Surrogate-model predictions

| crystal | symmetry | system | method | remark | result |
|---|---|---|---|---|---|
| α-Al2O3 | - | La_Al substitutional defect adjacent to Mo substituting for Al | estimated HSE06 | shallow levels aren't counted | 0/-1 ionization level above the VBM 6.15 eV |
| fluorite CeO2 | - | Te replacing an O atom beside substitutional I on the O sublattice | surrogate HSE06 | - | complex binding energy for total charge +1 0.69 eV |
| 4H-SiC | - | Cl_C-Na_i pair | surrogate HSE06 | shallow levels aren't counted | thermodynamic charge transition level (+1/0) from the valence band 2.27 eV |
| HfZrO4 | Pc | Al on the Hf site next to B replacing a Zr atom, an ordered alloy | ML-predicted HSE06 | - | binding energy with pair and constituents neutral 1.16 eV |
| Ge-I | - | Mn interstitial with Sn substituting for Ge as its nearest neighbour | ML-HSE06 | shallow levels aren't counted | +2/+1 level, VBM-referenced 0.22 eV |
| zinc-blende GaAs | F-43m | Sc on Ga's site next to Te on As's site | ML-predicted HSE06 | - | binding energy (positive if they attract) (Fermi level at the valence band's top) 0.09 eV |
| anatase (TiO2) | - | S on O's site next to Y on Ti's site | ML-HSE06 | shallow levels aren't counted | energy of the +5/+3 transition above the valence band top 1.85 eV |
| hafnon, HfSiO4 | - | La_Hf-Mn_Si pair | ML-predicted HSE06 | - | binding energy (positive if they attract) (La_Hf(-1) + Mn_Si(-3) → La_Hf–Mn_Si(-4)) -0.77 eV |
| monoclinic Ga2O3 | - | C on Ga's site next to interstitial Li | ML-estimated HSE06 | shallow levels aren't counted | transition level for +3/+2 relative to the VBM 0.08 eV |
| cubic diamond (C) | - | Fe on C's site next to a vacancy of C | ML-HSE06 | shallow levels aren't counted | ε(+1/0) − E_V 1.11 eV |
| tetragonal GeO2 | - | interstitial F beside a C atom occupying a Ge site | ML-HSE06 | shallow levels aren't counted | thermodynamic 0/-1 level above the valence band 1.59 eV |
| zinc-blende GaP | - | nearest-neighbor pair of a selenium atom occupying a phosphorus site and germanium replacing a gallium atom | ML-estimated HSE06 | - | complex binding energy with E_F at mid-gap -0.59 eV |
| zinc-blende SiGe | F-43m | one P atom in place of a host Si atom with one I atom in place of a host Si atom as its nearest neighbour, an ordered alloy | ML-predicted HSE06 | shallow levels aren't counted | E(+1/0) − E_VBM 0.75 eV |
| B1 MgO | - | single Mg vacancy in the first coordination shell of Be occupying one Mg site | estimated HSE06 | shallow levels aren't counted | ε(-1/-2) − E_V 1.43 eV |
| fluorite CaF2 | - | Te_int with charge +2 | surrogate HSE06 | - | activation energy for migration 1.59 eV |
| monoclinic ZrO2 | - | single Sn atom replacing Zr and Lu on the Zr sublattice side by side | ML-predicted HSE06 | - | binding energy (Fermi level at mid-gap) 0.09 eV |
| wurtzite AlN | P63mc | Sc atom occupying an Al site paired with an extra, interstitial Cr atom | ML-HSE06 | shallow levels aren't counted | ε(+2/+1) − E_V 1.86 eV |
| Si3N4 | P63/m | mobile interstitial Mn in the +3 charge state, β-phase | ML-estimated r2SCAN | - | rate-limiting migration barrier 0.43 eV |
| rhombohedral LaAlO3 | - | substitutional K on the La sublattice next to a Fe atom at an interstitial site | surrogate HSE06 | shallow levels aren't counted | transition level above valence band (0/-1) 2.57 eV |
| diamond cubic Si | Fd-3m | vacancy adjacent to a vanadium interstitial | ML-predicted HSE | shallow levels aren't counted | charge-state transition level (−/0) referenced to the VBM 0.76 eV |
| hexagonal La2O3 | - | mobile interstitial P with charge +3 | ML-r2SCAN | - | migration barrier 1.88 eV |
| GaN | P63mc | interstitial sulfur diffusion, wurtzite, charge -2 | ML-predicted r2SCAN | - | rate-limiting migration barrier 1.33 eV |
| Sc2O3 | Ia-3 | Cd migration by the interstitial mechanism, bixbyite, charge +2 | ML-estimated r2SCAN | - | rate-limiting migration barrier 1.42 eV |
| α-quartz SiO2 | - | Br atom at an interstitial site carrying total charge +1 | surrogate HSE06 | - | energy barrier for diffusion (excluding formation) 0.56 eV |
| rutile SnO2 | P42/mnm | Na on Sn's site next to Zn on Sn's site | surrogate HSE06 | shallow levels aren't counted | transition level above valence band (-2/-3) 1.99 eV |
| zinc-blende ZnTe | - | S_i^0 | ML-HSE06 | - | migration enthalpy 0.64 eV |
| orthorhombic Si2N2O | - | Te_N-Cr_i complex | estimated HSE06 | shallow levels aren't counted | location of ε(+1/0) above the valence band edge 4.72 eV |
| zinc-blende InP | - | K on In's site next to interstitial Li | estimated HSE06 | - | energy released by the reaction K_In(-2) + Li_i(+1) → K_In–Li_i(-1) 0.83 eV |
| InGaZnO4 | P2/m | vanadium migration by the interstitial mechanism, ordered crystalline, charge +5 | ML-r2SCAN | - | migration barrier 1.62 eV |
| romarchite (SnO) | - | In_Sn-Si_Sn complex | surrogate HSE06 | shallow levels aren't counted | 0/-1 level, VBM-referenced 0.07 eV |
| wurtzite ZnO | P63mc | complex of a single Li interstitial and substitutional Be on the Zn site at nearest-neighbour separation | estimated HSE06 | - | Fermi-level-dependent binding energy at mid-gap 0.21 eV |
| AlAs | - | Br in interstitial configuration carrying total charge +1, zinc-blende | ML-estimated HSE06 | - | energy barrier for diffusion (excluding formation) 1.4 eV |